ML estimates for real and hypothetical materials.

Task: estimate the ML-r2SCAN+U result for tetragonal CeNbO4 (I4_1/amd, tetragonal).
Answer: maximum spin moment within an atomic sphere 1.0 μB

Task: estimate the ML-DFT (r2SCAN) result for hexagonal Cu3Zr3FeSb2 (P-62m, hexagonal).
Answer: maximum spin moment within an atomic sphere 1.7 μB